Crystal  Symmetry  System  Method  Remark  Result
glassy Ge27Se55W18  -  -  ML-r2SCAN with HSE06's shift  a learned potential made the glass; this method failed a lab check  predicted optical band gap (Tauc) 1.51 eV
R-3m Ba3Nb2O8(01-12) on P-31m BaSb2O6(11-20)  -  -  ML-r2SCAN+rVV10 with HSE06 band edges  -  valence-band offset (film minus the substrate) 0.58 eV
CrGaSi (chromium gallium silicide)  Cmcm, no. 63  (1 3 0) slab  ML-RPBE  -  NH2 adsorption energy using the revised PBE functional of Hammer, Hansen and Nørskov -0.21 eV
amorphous As35Ga25S40  -  -  ML-r2SCAN+D3  a learned potential made the glass  predicted E_gap (excl. tail states) 1.74 eV